The numbers that follow are not calculations or measurements: all are machine-learned estimates of what the specified method would give. Some random noise has been added.

The ML-predicted DFT-r2SCAN functional places the segregation energy (energy change on moving the dopant from inside the semiconductor to its most stable interface site) for a substitutional As atom at the interface of YPt3 on Ge(111) (remark: an idealized interface) at about -1.0 eV.
The value we adopt for the ML-predicted DFT-r2SCAN solute segregation energy (energy with the dopant at its preferred interface site less that with it in the semiconductor) of Sb occupying one Si site located at the SiGe(001)/La5Si3 boundary (remark: an idealized interface) is -1.7 eV.
In this work, the segregation energy per atom (most stable interface position minus a position inside the semiconductor) for substitutional Sn where W2B meets Ge(110) (remark: an idealized interface) at the ML-predicted DFT-r2SCAN level is -0.2 eV.
Density functional theory with ML-predicted DFT-r2SCAN puts the interfacial dopant segregation energy for one Cl atom in an interstitial position at an interface site in the Sc/SiGe(110) stack (remark: an idealized interface) at -5.3 eV.
In the ML-predicted DFT-r2SCAN description of a substitutional Al atom at the interface of Si(001) with an overlayer of a-Sc0.9Hf0.1O1.55 (remark: an idealized interface; a learned potential made the glass), the solute segregation energy (energy with the dopant at its preferred interface site less that with it in the semiconductor) is -1.3 eV.
